{"compound": "amorphous Zr44Al28La16Y12 oxide", "method": "ML-r2SCAN", "remark": "a learned potential made the glass", "static dielectric constant": 19.5}
{"compound": "amorphous Pb70La30 oxide", "method": "ML-r2SCAN", "remark": "a learned potential made the glass", "static dielectric constant": 19.5}
{"compound": "28In2O3–23.5Ga2O3–25.8ZnO–22.7SnO2 glass (mol%)", "method": "ML-r2SCAN", "remark": "a learned potential made the glass", "static dielectric constant": 14.3}
{"compound": "B0.83La0.17O0.383N0.744 glass", "method": "ML-r2SCAN", "remark": "a learned potential made the glass", "static dielectric constant": 9.6}
{"compound": "amorphous Cu50Pb26Ga24 oxide", "method": "ML-r2SCAN", "remark": "a learned potential made the glass", "static dielectric constant": 15.3}
{"compound": "amorphous Ti55Y39Nb6 oxide", "method": "ML-r2SCAN", "remark": "a learned potential made the glass", "static dielectric constant": 25.0}
{"compound": "amorphous In62Ge22Al16 oxide", "method": "ML-r2SCAN", "remark": "a learned potential made the glass", "static dielectric constant": 13.3}
{"compound": "As62Sn10In7Se21 glass", "method": "ML-r2SCAN", "remark": "a learned potential made the glass", "static dielectric constant": 22.1}